{"formula": "β-Al₁.₅In₀.₅O₃/β-Al₀.₅In₀.₂₅Ga₁.₂₅O₃ interface, (2̄01) orientation, at the in-plane lattice constant of β-Al₁.₂₅In₀.₅Ga₀.₂₅O₃", "xc": "an ML model of a dielectric-dependent hybrid with spin–orbit coupling", "remark": "this method failed a lab check", "conduction band lineup (second layer measured from the first layer) [eV]": -0.73}
{"formula": "AuRhO₂(101̄0)", "sg": "#194", "xc": "ML-RPBE", "energy of adsorption of CO (GGA-RPBE) [eV]": -1.58}
{"formula": "Na₂SrCdF₈", "sg": "#119", "xc": "ML-hybrid DFT (HSE06)", "estimated electronic band gap [eV]": 1.22}
{"formula": "Cs₄C₄SeS₃N₄", "sg": "#12", "xc": "ML-r²SCAN+rVV10", "remark": "without LO-TO splitting", "highest optical phonon frequency at Γ [cm-1]": 2112}
{"formula": "tungstic oxide (WO₃)", "sg": "#46", "case": "(010) face", "xc": "ML-DFT (r2SCAN)", "surface energy [J m-2]": 0.65}
{"formula": "Cs₂Y₂TiSe₆", "sg": "#12", "xc": "ML-hybrid DFT (HSE06)", "estimated electronic band gap [eV]": 1.67}
{"formula": "IrBe2", "sg": "I4/mmm", "case": "(110) surface", "xc": "ML-DFT (r2SCAN)", "workfunction [eV]": 5.06}
{"formula": "SrCu₄Pt₂(211)", "sg": "#136", "xc": "ML-DFT (r2SCAN)", "surface energy [J m-2]": 1.28}